Rough figures, taken from calculations and perturbed at random.

Approximate HSE06 predicts the metastable (+/0) level's depth below the conduction band minimum for the Al-vacancy pair (Al_Ga–V_Zn) in monoclinic InGaZnO4 (P2/m, ordered alloy phase) (remark: the host may rearrange around Al_Ga–v_Zn(+1); a lower state of Al_Ga–v_Zn(+1) may be missing; the host may rearrange around Al_Ga–v_Zn(0); Al_Ga–v_Zn can rearrange into a lower defect) to be 1.52 eV.
With approximate HSE06, the dopant energy at the interface relative to that in bulk GaAs for Si in place of Ga or In at the interface of In0.25Ga0.75As on GaAs(001) (1.56×10¹⁴ per cm²) is about -0.05 eV.
The table lists the approximate r2SCAN segregation energy at the most favorable site for the Ti(Mo) alloy at 550 K as about -0.84 eV.
Approximate r²SCAN+rVV10 with HSE06 band edges puts the valence band offset ΔE_v (positive if lower in BiSe2) for InSe(0001) (P6_3/mmc) grown on BiSe2(10-1) at -0.09 eV.
